strontium cerate (SrCeO<sub>3</sub>) in Imma by ML-r²SCAN shifted to the HSE06 gap + spin-orbit coupling => optical birefringence (λ → ∞) 0.037
C<sub>5</sub>H<sub>4</sub>N<sub>2</sub>O<sub>5</sub>Pb in P2<sub>1</sub>/c by ML-r²SCAN + spin-orbit coupling => r2SCAN band gap with spin-orbit coupling 3.11 eV
KGa3Te4I2Br in Cm by ML-HSE06 => estimated lowest direct bandgap 2.05 eV
Ca2Sn3Rh2 in C2/m by ML-r²SCAN => resistivity × MFP, worst axis 26.5 ×10⁻¹⁶ Ω m²
CrAlSe<sub>3</sub> in Pnma by ML-r²SCAN+rVV10 shifted to the HSE06 gap => direct optical absorption coefficient α at λ = 589 nm 0.5 per μm
Ba<sub>3</sub>Br<sub>7</sub>Cl in Cc by ML-r²SCAN+U+rVV10 => net magnetization 0.000 μB/atom
ThHf<sub>2</sub>Sr<sub>3</sub>O<sub>9</sub> in P-3m1 by ML-r²SCAN shifted to the HSE06 gap => RI (long-wavelength limit) 1.93
Au(111)/LaAlO<sub>3</sub>(10−14) (rhombohedral perovskite type) interface by ML-r²SCAN+rVV10 => interfacial spacing d 2.24 Å
Pd<sub>4</sub>Mg<sub>4</sub>La<sub>3</sub> in Immm by ML-r²SCAN => imaginary dielectric function ε<sub>2</sub> (interband only) at 1.5 eV 21.4
Al<sub>9</sub>Ni<sub>2</sub>Mg<sub>3</sub> in Immm by ML-r²SCAN => cohesion energy 3.51 eV per atom
MgLa<sub>6</sub>Ge<sub>2</sub>Se<sub>14</sub> in P3 by ML-r²SCAN+rVV10 => A^U 0.119
SnRhSr<sub>2</sub>Si in C2/m by ML-r²SCAN => lowest volume plasmon energy E<sub>p</sub> 12.4 eV
LuAgTeSe in I2<sub>1</sub>2<sub>1</sub>2<sub>1</sub> by ML-r²SCAN+rVV10 and r²SCAN => max. polar LO freq. 195 1/cm
C14H9IOS in P21 by ML-r²SCAN+rVV10 => energy separation between the two highest valence bands 0.002 eV
ordered SrTe<sub>0.5</sub>S<sub>0.5</sub> in P-1 by ML-r²SCAN+rVV10 shifted to the HSE06 gap => absorption threshold for vertical transitions at α = 1 μm⁻¹ 3.06 eV
LaZn<sub>3</sub>Rh<sub>4</sub>Y<sub>2</sub> in P-4m2 by ML-r²SCAN => reflectivity (650 nm) 56.9 %